| compound | space group | theory | unscreened plasma frequency [eV] |
|---|---|---|---|
| La6InGa2Si9Pt12 | Imm2 | ML-r2SCAN | 3.43 |